Surrogate-model predictions

{"formula": "alpha-quartz SiO2", "sg": "P3221", "case": "Cd on Si's site next to N on O's site", "xc": "ML-HSE06 hybrid DFT", "pair binding energy (neutral pair from neutral constituents, positive means attraction) [eV]": 2.77}
{"formula": "diamond-cubic Ge", "case": "substitutional Ga adjacent to substitutional I", "xc": "ML-estimated HSE06 hybrid DFT", "pair binding energy (neutral pair from neutral constituents, positive means attraction) [eV]": 1.58}
{"formula": "3C-SiC", "sg": "F-43m", "case": "B-on-C substitution adjacent to a Sr-on-C substitution", "xc": "ML-estimated HSE06 hybrid DFT", "pair binding energy (B_{C}′ + Sr_{C}• -> (B_{C}–Sr_{C})×, positive means attraction) [eV]": 1.18}
{"formula": "cubic Y2O3", "sg": "Ia-3", "case": "Sn on Y's site next to W on Y's site", "xc": "ML-estimated HSE06 hybrid DFT", "pair binding energy (Sn_{Y}• + W_{Y}••• -> (Sn_{Y}–W_{Y})••••, positive means attraction) [eV]": -0.3}
{"formula": "HfZrO4", "sg": "Pc", "case": "In on Hf's site next to interstitial Fe, an ordered alloy", "xc": "ML-predicted HSE06 hybrid DFT", "pair binding energy (In_{Hf}′ + Fe_{i}• -> (In_{Hf}–Fe_{i})×, positive means attraction) [eV]": 0.38}
{"formula": "c-Si", "case": "Mn interstitial adjacent to a native Si interstitial", "xc": "ML-estimated HSE06 hybrid DFT", "pair binding energy (Mn_{i}• + Si_{i}× -> (Mn_{i}–Si_{i})•, positive means attraction) [eV]": 2.3}
{"formula": "hexagonal GeO2", "case": "Ca-on-Ge substitution adjacent to a Mg-on-Ge substitution", "xc": "ML-predicted HSE06 hybrid DFT", "pair binding energy (Ca_{Ge}′′ + Mg_{Ge}′′ -> (Ca_{Ge}–Mg_{Ge})′′′′, positive means attraction) [eV]": -2.27}
{"formula": "InGaZnO4", "sg": "P2/m", "case": "Te-on-O substitution adjacent to an Y-on-Ga substitution, ordered alloy", "xc": "estimated HSE06 hybrid DFT", "pair binding energy (Te_{O}× + Y_{Ga}× -> (Te_{O}–Y_{Ga})×, positive means attraction) [eV]": 0.17}
{"formula": "BN", "sg": "F-43m", "case": "I on N's site next to O on N's site", "xc": "ML-estimated HSE06 hybrid DFT", "pair binding energy (I_{N}× + O_{N}× -> (I_{N}–O_{N})×, positive means attraction) [eV]": 1.61}
{"formula": "monoclinic ZrO2", "sg": "P21/c", "case": "Si-on-O substitution adjacent to an Y-on-Zr substitution", "xc": "surrogate HSE06 hybrid DFT", "pair binding energy (Si_{O}•••• + Y_{Zr}′ -> (Si_{O}–Y_{Zr})•••, positive means attraction) [eV]": 1.19}
{"formula": "β-Ga2O3", "sg": "C2/m", "case": "Li-on-Ga substitution adjacent to a K interstitial", "xc": "surrogate HSE06 hybrid DFT", "pair binding energy (Fermi level at the host's own trapped hole's level, positive means attraction) [eV]": 0.46}
{"formula": "diamond (C)", "case": "substitutional Ge adjacent to a Cr interstitial", "xc": "estimated HSE06 hybrid DFT", "pair binding energy (Fermi level at the valence band maximum, positive means attraction) [eV]": 0.4}
{"formula": "m-HfO2", "case": "Br-on-O substitution adjacent to a Nb-on-Hf substitution", "xc": "estimated HSE06 hybrid DFT", "pair binding energy (Br_{O}• + Nb_{Hf}′ -> (Br_{O}–Nb_{Hf})×, positive means attraction) [eV]": 0.8}
{"formula": "zinc-blende SiGe", "sg": "F-43m", "case": "Al on Ge's site next to interstitial F, an ordered alloy", "xc": "surrogate HSE06 hybrid DFT", "pair binding energy (neutral pair from neutral constituents, positive means attraction) [eV]": 1.8}
{"formula": "alpha-GaN", "case": "gallium divacancy", "xc": "ML-predicted HSE06 hybrid DFT", "pair binding energy (neutral pair from neutral constituents, positive means attraction) [eV]": 1.22}
{"formula": "wurtzite AlN", "case": "Ag-on-Al substitution adjacent to a Cl-on-N substitution", "xc": "ML-estimated HSE06 hybrid DFT", "pair binding energy (Ag_{Al}′′ + Cl_{N}•• -> (Ag_{Al}–Cl_{N})×, positive means attraction) [eV]": 2.91}